According to ML-DFT (r2SCAN), trigonal SrMgCu₂Zn₂ [P3̄m1] has an estimated band gap of 0.0 eV.